Machine-learning estimates, not calculations

## α-Al(110) with a tetragonal Mn2Au(110) overlayer
ML-r²SCAN+rVV10 results
work of separation W_sep: 2.43 J/m^2

## hexagonal ScB2(0001) with a tetragonal FePt(100) overlayer
ML-r²SCAN+rVV10 results
work of separation W_sep: 5.18 J/m^2

## orthorhombic Ag3Sn(100) with a hexagonal Zr(10-11) overlayer
ML-r²SCAN+rVV10 results
work of separation W_sep: 2.73 J/m^2

## hexagonal LiO(0001) with a cubic Fe4N(111) overlayer
ML-r²SCAN+rVV10 results
remark: this method failed a lab check: work of separation
work of separation W_sep: 0.81 J/m^2

## R-3 MgPSe3(0001) on Fm-3m BaS(100)
ML-r²SCAN+rVV10 results
work of separation W_sep: 0.34 J/m^2

## trigonal ZrTe2(0001) with a hexagonal NbSe2(0001) overlayer
ML-r²SCAN+rVV10 results
work of separation W_sep: 0.31 J/m^2

## Pm-3m FeCo(110) on Pbcn CaNb2O6(100)
ML-r²SCAN+rVV10 results
remark: this method failed a lab check: work of separation
work of separation W_sep: 0.51 J/m^2

## tetragonal CuAu(101) with a fcc Pt(100) overlayer
ML-r²SCAN+rVV10 results
work of separation W_sep: 3.52 J/m^2